Estimates, from a fitted model

Assume the ML-estimated thermal conductivity of Cs3InAs2 is 0.79 W/(m K).
Hi all, just a reminder that the ML-estimated total thermal conductivity of Al4Ga2S9 is 0.018 W/(cm K).
Importantly, the ML-estimated room-temperature thermal conductivity of Au0.8Ta0.2Se2 is 0.9 W/(m K).
Typical value at room temperature, ML-estimated thermal conductivity λ of Al0.97In0.03As: 1.25 W/(cm K)
We note that TmPtSb has an ML-estimated thermal conductivity of 2.4 W/mK.
LuSe4P is associated with an ML-estimated thermal conductivity of 3.43 W m⁻¹ K⁻¹.
Actually the ML-estimated thermal conductivity of CuCr1.9Ge0.1Pt4 is 9.4 W/(m K).
Cs3Sb2I6Cl3 (room temperature) — ML-estimated thermal conductivity: 0.242 W/(m K)
> what's the room-temperature ML-estimated heat conductivity of Ba0.04Eu0.96S?
5.4 W/(m K)
Table 1. Selected properties of MgHg3Te2Se2. ML-estimated total thermal conductivity: 0.0234 W/(cm K)
Summary
K3CeV2O8
ML-estimated thermal conductivity: 1.60 W/(m K)
Furthermore, Li2YbGdF8 exhibits an ML-estimated thermal conductivity of 2.4 W m⁻¹ K⁻¹.
TmNiAs (room temperature) — ML-estimated thermal conductivity λ: 5.4 W m⁻¹ K⁻¹
The ML-estimated thermal conductivity κ of Pr2.75In0.25AsS4 (I-42m) is close to 2.01 W/(m K).
Sr4Zr3Se10 (Fmmm) has an ML-estimated room-temperature thermal conductivity of 0.58 W/(m K).
Q: What is the ML-estimated thermal conductivity k of P2S3?
A: 3.00 W/m·K.